Task: estimate the ML-r²SCAN0 result for Rb3Sr2WReSiO12 [P-1, No. 2].
Answer: static dielectric constant 8.2

Q: What does ML-r²SCAN give for SiTe2 [Fdd2, No. 43]?
A: The static dielectric constant is 8.9.

Task: estimate the ML-r²SCAN result for NaCaScGeO5 [Cmme, No. 67].
Answer: static dielectric constant 12.5

Q: What does ML-r²SCAN give for Ca2RuH4 [P-42m, No. 111]?
A: The static dielectric constant is 12.8.

Q: What does ML-r²SCAN give for Ba2OS [Pmmn, No. 59]?
A: The static dielectric constant is 20.4.

Task: estimate the ML-r²SCAN result for Pb2Mn5O12 [P-1].
Answer: static dielectric constant 19.2

Q: What does ML-r²SCAN and r²SCAN+rVV10 give for Li3As [P63/mmc, No. 194]?
A: The static dielectric constant is 12.3.

Task: estimate the ML-r²SCAN result for CaGe(PO4)2 [C2/m].
Answer: static dielectric constant 9.4

Task: estimate the ML-HSEsol result for Hg2Ge2PdO8 [P31m].
Answer: static dielectric constant 11.8

Task: estimate the ML-r²SCAN result for CaY2TiO6 [P21/c, No. 14].
Answer: static dielectric constant 29.3

Task: estimate the ML-r²SCAN result for Tm2Si3O9 [I4/m, No. 87].
Answer: static dielectric constant 10.0

Task: estimate the ML-r²SCAN result for GdH3 [P63/mmc, No. 194].
Answer: static dielectric constant 17.6

Task: estimate the ML-r²SCAN and HSE06 result for Cu3CdSn4O12 [Im-3, No. 204].
Answer: static dielectric constant 20.8

Task: estimate the ML-r²SCAN+U and HSE06 result for KCr(SO4)2 [C2/m, No. 12].
Answer: static dielectric constant 6.23

Task: estimate the ML-r²SCAN and HSE06 result for SrMnPF [P4/nmm, No. 129].
Answer: static dielectric constant 12.4

Q: What does ML-r²SCAN and r²SCAN+rVV10 give for C6H2BrF3 [Pc, No. 7]?
A: The static dielectric constant is 3.62.

Q: What does ML-r²SCAN give for V4H3O16F [P2/c, No. 13]?
A: The static dielectric constant is 10.3.

Q: What does ML-r²SCAN and r²SCAN+rVV10 give for AgAu2Sc6Ga3O15 [P-6m2, No. 187]?
A: The static dielectric constant is 13.4.

Q: What does ML-r²SCAN give for Ga12O17 [P63/mmc, No. 194]?
A: The static dielectric constant is 13.6.

Task: estimate the ML-r²SCAN result for Ba2Pt3O8 [R-3m, No. 166].
Answer: static dielectric constant 10.1

Task: estimate the ML-r²SCAN result for Sr3Ca3Ga4N8 [Pnna, No. 52].
Answer: static dielectric constant 20.3

Q: What does ML-r²SCAN+rVV10 give for Rb2TiN2 [P42/mcm, No. 132]?
A: The static dielectric constant is 14.9.

Q: What does ML-HSEsol give for ScTe2 [C2/m, No. 12]?
A: The static dielectric constant is 20.0.

Q: What does ML-r²SCAN and r²SCAN+rVV10 give for C16H6O8Sn2 [C2/m, No. 12]?
A: The static dielectric constant is 6.32.

Task: estimate the ML-HSE result for Rb2AgGaF6 [P21/c, No. 14].
Answer: static dielectric constant 7.9

Task: estimate the ML-r²SCAN+U and HSE06 result for Ca6ScCr(BO3)6 [R-3, No. 148].
Answer: static dielectric constant 10.5

Task: estimate the ML-PBEsol+U result for V5Ti5O13 [P-1, No. 2].
Answer: static dielectric constant 20.1

Task: estimate the ML-r²SCAN+U+rVV10 and HSE06 result for YF4 [C2/c, No. 15].
Answer: static dielectric constant 12.0

Task: estimate the ML-r²SCAN result for MgNiO2 [R-3m, No. 166].
Answer: static dielectric constant 10.5

Q: What does ML-r²SCAN give for monoclinic CdSiO3?
A: The static dielectric constant is 8.7.

Q: What does ML-r²SCAN and r²SCAN+rVV10 give for HgCN2 [P21/c, No. 14]?
A: The static dielectric constant is 10.7.

Task: estimate the ML-r²SCAN result for NaLaMnAtO6 [Ama2].
Answer: static dielectric constant 18.6